Compound, Space group, Theory, Result
GeZnO2, Pnma, ML-HSE, α_e 6.8 Å³ per formula unit
NiPt3Mg2, #164, ML-r²SCAN, "minimum principal-axis bare plasma energy ħω_p,min 4.10 eV"